β-Al0.75In0.5Ga0.75O3–β-Al1.25In0.5Ga0.25O3 heterointerface on β-Al0.75Ga1.25O3(010) by an ML model of a dielectric-dependent hybrid with spin–orbit coupling (remark: this method failed a lab check) -> hole barrier from β-Al0.75In0.5Ga0.75O3 into β-Al1.25In0.5Ga0.25O3 0.2 eV
amorphous Si38B45H17 at 2.191 g/cm³ by ML-r2SCAN+rVV10 (remark: a learned potential made the glass) -> formation energy E_f 0.2 eV per atom
a-B0.56C0.06N0.32H0.06 (2.928 g/cc) by ML-r2SCAN+rVV10 (remark: a learned potential made the glass) -> tensile modulus 508 GPa
bilayer TaPO4 by ML-r2SCAN+rVV10 (remark: this method failed a lab check) -> separation work 0.38 J/m^2